Machine-learning estimates, not calculations

Within estimated r²SCAN+rVV10, RuAl (110) on top of TiB (210) (remark: this method has passed no lab check, and failed one on pairs that react) is found to have a work of separation of 4.55 J/m². Within estimated r²SCAN+rVV10, the orthorhombic Sr2SnS4 (100)/cubic AlAs (110) interface is found to have a work of separation of 0.82 J/m². the tetragonal Y2BiO2 (001)/kesterite Cu2ZnSnS4 (001) interface was studied in estimated r²SCAN+rVV10 (remark: this method failed a lab check: work of separation), where its work of separation equals 3.08 J/m². Within estimated r²SCAN+rVV10, the orthorhombic Ag3PS4 (100)/orthorhombic CaBr2 (100) interface is found to have a work of separation of 0.46 J/m². Within estimated r²SCAN+rVV10, the tetragonal InBi (001)/α-MoGe2 (101) interface is found to have a work of separation of 1.33 J/m². Within estimated r²SCAN+rVV10, the cubic CoSi2 (111)/hcp Os (0001) interface is found to have a work of separation of 4.35 J/m². Fddd TiSi2(111) on I4/mmm KrF2(101) was studied in estimated r²SCAN+rVV10 (remark: this method failed a lab check: work of separation), where its work of separation equals 3.69 J/m². Within estimated r²SCAN+rVV10, Pm-3m PrCd(110) on I4/mmm Th2N2Te(103) (remark: this method failed a lab check: work of separation) is found to have a work of separation of 1.16 J/m². Pmmn Ag3Sn(001) on F-43m GaSb(100) was studied in estimated r²SCAN+rVV10 (remark: this method failed a lab check: work of separation), where its work of separation equals 0.94 J/m². I4/mmm Mn2Au(110) on I-42d MgGeP2(001) was studied in estimated r²SCAN+rVV10 (remark: this method failed a lab check: work of separation), where its work of separation equals 1.88 J/m². the TiSi2 (010) (Cmcm)/monoclinic TiS3 (101) interface was studied in estimated r²SCAN+rVV10 (remark: this method failed a lab check: work of separation), where its work of separation equals 2.24 J/m². Within estimated r²SCAN+rVV10, the cubic TiIr3 (110)/antifluorite Rh2P (110) interface is found to have a work of separation of 4.59 J/m². the trigonal Ta2C (01-11)/hexagonal SrCuAs (0001) interface was studied in estimated r²SCAN+rVV10 (remark: this method failed a lab check: work of separation), where its work of separation equals 0.95 J/m². Within estimated r²SCAN+rVV10, R-3m Sb(01-15) on I4/mcm Pt3Ge(211) is found to have a work of separation of 1.76 J/m². the hexagonal Co (0001)/TiSi2 (001) (Fddd) interface was studied in estimated r²SCAN+rVV10, where its work of separation equals 4.28 J/m². Within estimated r²SCAN+rVV10, I-42d ZnSnSb2(100) on Fd-3m Ge(100) is found to have a work of separation of 1.08 J/m². the monoclinic CuAl (001)/tetragonal BaWO4 (001) interface was studied in estimated r²SCAN+rVV10 (remark: this method failed a lab check: work of separation), where its work of separation equals 0.9 J/m². Within estimated r²SCAN+rVV10, the tetragonal Hf5Te4 (100)/α-CdP2 (110) interface (remark: this method failed a lab check: work of separation) is found to have a work of separation of 0.65 J/m². Within estimated r²SCAN+rVV10, the tetragonal TaMoN (001)/cubic RuGe (100) interface (remark: this method failed a lab check: work of separation) is found to have a work of separation of 2.06 J/m². Within estimated r²SCAN+rVV10, I4/mmm In(101) on C2/m TaAs2(10-1) is found to have a work of separation of 1.15 J/m². Fm-3m ThN(100) on Pm-3n Nb3Au(100) was studied in estimated r²SCAN+rVV10, where its work of separation equals 3.13 J/m². the α2-Ti3Al (10-10)/monoclinic Nb6C5 (11-1) interface was studied in estimated r²SCAN+rVV10, where its work of separation equals 4.26 J/m². Within estimated r²SCAN+rVV10, the monoclinic Ta2Te3 (20-1)/rhombohedral CaCN2 (01-12) interface (remark: this method failed a lab check: work of separation) is found to have a work of separation of 0.31 J/m². the fluorite-type DyH2 (111)/rhombohedral InSe (0001) interface was studied in estimated r²SCAN+rVV10 (remark: this method failed a lab check: work of separation), where its work of separation equals 0.77 J/m².